ML estimates for possibly hypothetical materials (not calculations)

formula; symmetry; theory; formation energy [eV per atom]
Ba2ThPdO6; P21/c, No. 14; ML-r2SCAN; -2.69